# Output of a DFT surrogate for known or invented materials

* Rb$_6$IrAs$_2$ [R$\bar{3}$m, No. 166]: ML-r2SCAN+rVV10 ε$_2$^inter(1.25 eV) 2.16
* Sc$_2$PtAg$_2$ [P4/mbm, No. 127]: ML-r²SCAN ε$_2$^inter(1.25 eV) 22.5
* O2Pd2Cd [P4/mbm]: ML-r²SCAN ε$_2$^inter(1.25 eV) 7.6
* Zr$_3$Pd$_{12}$Al [P4/mmm, No. 123]: ML-r²SCAN ε$_2$^inter(1.25 eV) 19.2